These calculated values have been blurred a little, so none is exact

| compound | space group | case | method | remark | result |
|---|---|---|---|---|---|
| zinc-blende InP | - | complex of one Se atom in place of a host P atom and the In monovacancy at nearest-neighbour separation | approximate HSE06 | Se_P–v_In(+1) can rearrange into a lower defect; Se_P–v_In can rearrange into a lower defect; v_In(0) can rearrange into a lower defect; the host may rearrange around v_In(0); v_In can rearrange into a lower defect | Fermi-level-dependent binding energy at the valence band's top 0.09 eV |
| β-Ga2O3 | - | Zr_Ga substitution beside substitutional chlorine on the oxygen sublattice | approximate HSE06 | - | binding energy (positive if they attract) (Fermi level at the host's own trapped hole's level) -0.3 eV |
| polar orthorhombic HfO2 | - | Sc_Hf substitution paired with an extra, interstitial hydrogen atom | approximate HSE06 | - | binding energy (positive if they attract) (between neutral defects) 4.78 eV |
| α-GaN | - | first-neighbour pair formed by a vacancy on the Ga sublattice and Al substituting for Ga | approximate HSE06 | - | binding energy, neutral complex from neutral partners 0.61 eV |
| zinc-blende ZnSe | - | vacant Zn site beside In substituting for Zn | approximate HSE06 | - | binding energy in the neutral charge state 2.81 eV |
| InGaZnO4 | P2/m | zinc replacing a gallium atom next to a vacancy on the oxygen site, an ordered alloy | approximate HSE06 | - | binding energy (attraction positive) for Zn_Ga(-1) + v_O(+2) → Zn_Ga–v_O(+1) 1.22 eV |
| 4H-SiC | - | B_C substitutional defect next to B on the C sublattice | approximate HSE06 | - | equilibrium binding energy at the conduction band's bottom -0.49 eV |
| 2H-WSe2 | P63/mmc | selenium vacancy beside a Cl_Se substitution | approximate HSE06 | - | pair binding energy (Cl_Se(+1) + v_Se(-1) → Cl_Se–v_Se(0)) 0.9 eV |
| beta-Si3N4 | P63/m | nearest-neighbour pair of Ti at a site normally held by Si and the N vacancy | approximate HSE06 | - | stabilization energy of the pair in Ti_Si(0) + v_N(+3) → Ti_Si–v_N(+3) 0.58 eV |
| alpha-quartz SiO2 | P3221 | Sn replacing a Si atom paired with a Cu interstitial | approximate HSE06 | - | energy lowering upon pairing, Sn_Si(0) + Cu_i(+2) → Sn_Si–Cu_i(+2) 0.83 eV |
| sapphire (Al2O3) | - | first-neighbour pair formed by interstitial O and a single O interstitial | approximate HSE06 | the host may rearrange around O_i(+2) | binding energy (positive if they attract) (Fermi level at the valence band's top) 0.22 eV |
| HfZrO4 | Pc | V_O-V_Zr pair, an ordered alloy | approximate HSE06 | the host may rearrange around v_O–v_Zr(0); v_Zr can rearrange into a lower defect | complex binding energy, v_O(+2) + v_Zr(-2) → v_O–v_Zr(0) 2.27 eV |
| diamond cubic Si | - | substitutional Bi on the Si sublattice beside Au in place of one Si atom | approximate HSE06 | - | fixed-charge binding energy (q = +1) 0.59 eV |
| baddeleyite (ZrO2) | - | single Ta atom replacing Zr and the V_O defect side by side | approximate HSE06 | - | binding energy (positive if they attract) (between neutral defects) -0.01 eV |
| rutile SnO2 | - | complex of Al replacing a Sn atom and an Al atom occupying a Sn site | approximate HSE06 | - | fixed-charge binding energy (q = -1) 0.51 eV |
| wurtzite ZnO | P63mc | Cu on Zn's site next to a vacancy of Zn | approximate HSE06 | - | energy lowering upon pairing, Cu_Zn(0) + v_Zn(-1) → Cu_Zn–v_Zn(-1) 0.56 eV |